Estimated by a model fitted to DFT

{"compound": "F-43m AlAs(110) on Pm-3m Ca3SnO(110)", "method": "estimated r²SCAN+rVV10", "ideal work of separation [J/m2]": 0.8}
{"compound": "Zn (0001)–MoO2 (100) (tugarinovite structure) interface", "method": "estimated r²SCAN+rVV10", "remark": "this method has passed no lab check, and failed one on pairs that react", "ideal work of separation [J/m2]": 0.8}
{"compound": "Fe3C (110)/Tc (0001) interface", "method": "estimated r²SCAN+rVV10", "ideal work of separation [J/m2]": 4.8}
{"compound": "Ta2C (0001)/ThCu2P2 (0001) interface", "method": "estimated r²SCAN+rVV10", "remark": "this method failed a lab check: work of separation", "ideal work of separation [J/m2]": 3.2}
{"compound": "Ti5Si3 (10-11)/Sc2C (0001) interface", "method": "estimated r²SCAN+rVV10", "ideal work of separation [J/m2]": 2.7}
{"compound": "Ni2Ge (100)/Ta (110) interface", "method": "estimated r²SCAN+rVV10", "ideal work of separation [J/m2]": 4.1}
{"compound": "Cr3C2 (100)/CuS2 (100) interface", "method": "estimated r²SCAN+rVV10", "ideal work of separation [J/m2]": 3.6}
{"compound": "TbMg (110)/RbBr (100) interface", "method": "estimated r²SCAN+rVV10", "remark": "this method failed a lab check: work of separation", "ideal work of separation [J/m2]": 0.3}
{"compound": "Re (0001)–CaTiO3 (100) (orthorhombic perovskite structure) interface", "method": "estimated r²SCAN+rVV10", "remark": "this method failed a lab check: a work of adhesion's change between two substrates", "ideal work of separation [J/m2]": 1.5}
{"compound": "TiB (101)/MoP2 (111) interface", "method": "estimated r²SCAN+rVV10", "ideal work of separation [J/m2]": 4.4}
{"compound": "Al (100)/ThRh3 (111) interface", "method": "estimated r²SCAN+rVV10", "ideal work of separation [J/m2]": 3.8}
{"compound": "Tc (0001)/TiSi (210) interface", "method": "estimated r²SCAN+rVV10", "ideal work of separation [J/m2]": 4.2}